Estimates from a network trained on simulations for materials that may not exist (not calculations).

[ML-r2SCAN+rVV10 with HSE06 band edges] Pt(111)–orthorhombic perovskite-type LaInO₃(001) interface: Schottky barrier Φn = 2.2 eV
[ML-r2SCAN+rVV10 with HSE06 band edges] Sb(0001)–Hf-terminated orthorhombic perovskite-type SrHfO₃(010) interface: Schottky barrier Φn = 3.4 eV
[ML-r2SCAN+rVV10 with HSE06 band edges] AgMg(110) on ZrO2(001) (baddeleyite structure): Schottky barrier Φn = 0.8 eV
[ML-r2SCAN+rVV10 with HSE06 band edges] W(110) on MgWO4(−111) (wolframite structure): Schottky barrier Φn = 0.8 eV